Learned estimates of DFT results for materials that may not exist (not calculations).

When YPtIn5 in P4/mmm is calculated with ML-r2SCAN meta-GGA, the lowest Drude plasma frequency is 4.35 eV.
We ran ML-r2SCAN meta-GGA on Sc6 Se2 Si1 Te3 in C2/m and found that its maximum plasma frequency is 3.63 eV.
We ran ML-r2SCAN meta-GGA on Cu5 Ga1 Ge1 in P4/mmm and found that its stiffness matrix element C12 is 88 GPa.
When Ga3 K3 P3 Se8 in R-3m is calculated with ML-r²SCAN+rVV10, the density-of-states mass of conduction electrons is 0.77 m_e.